Machine-learning estimates, not calculations

## P63/mmc Hf(0001) on an I4/mmm In(110) substrate
ML-r2SCAN+rVV10 results
work of separation: 2.63 J/m2

## Pm-3m YbHg(110) on Fm-3m ZrO2(111)
ML-r2SCAN+rVV10 results
remark: this method failed a lab check: work of separation
work of separation: 1.33 J/m2

## I-43d Bi4Si3O12(110) on a R-3 ZnTiO3(10-14) substrate
ML-r2SCAN+rVV10 results
work of separation: 0.93 J/m2

## Fm-3m NbC(100) on Pnma ThS2(100)
ML-r2SCAN+rVV10 results
remark: this method failed a lab check: work of separation
work of separation: 0.86 J/m2

## Imm2 Cu2SnTe3(101) on a Pm-3n Nb3Te(111) substrate
ML-r2SCAN+rVV10 results
work of separation: 2.79 J/m2

## Fm-3m La(111) on a Pmmn Cu3Sn(001) substrate
ML-r2SCAN+rVV10 results
work of separation: 2.32 J/m2

## Fm-3m TbAs(100) on P-3m1 MgAl2C2(0001)
ML-r2SCAN+rVV10 results
remark: this method failed a lab check: work of separation
work of separation: 1.02 J/m2

## Fm-3m LaMg3(110) on a Cmcm Ta3N5(001) substrate
ML-r2SCAN+rVV10 results
remark: this method failed a lab check: work of separation
work of separation: 2.31 J/m2

## Pa-3 CuS2(100) on Fd-3m Pd13Te3(100)
ML-r2SCAN+rVV10 results
work of separation: 1.61 J/m2

## P-62m Pd2Si(0001) on a R-3m NaScO2(0001) substrate
ML-r2SCAN+rVV10 results
remark: this method failed a lab check: work of separation
work of separation: 0.68 J/m2

## P63/mmc Mg(10-10) on a Cmcm SrSn(001) substrate
ML-r2SCAN+rVV10 results
work of separation: 1.04 J/m2

## Pm-3m LaPd3(110) on P63/mmc Re(0001)
ML-r2SCAN+rVV10 results
work of separation: 3.47 J/m2